Estimates for ideal, clean interfaces

cubic Ba3SnO(100) grown on cubic YMg(110) by ML-predicted r2SCAN+rVV10 => ideal work of separation (W_sep) 1.41 J m⁻²
B2 HoRh(110) grown on hexagonal NbN(10-11) by ML-predicted r2SCAN+rVV10 => ideal work of separation (W_sep) 3.31 J m⁻²
hexagonal Ru(10-10) grown on fluorite ThO2(111) by ML-predicted r2SCAN+rVV10 (remark: this method failed a lab check: work of separation) => ideal work of separation (W_sep) 1.57 J m⁻²
cubic Mo3Ga(110) grown on TaN(11-20) (P-6m2) by ML-predicted r2SCAN+rVV10 => ideal work of separation (W_sep) 4.67 J m⁻²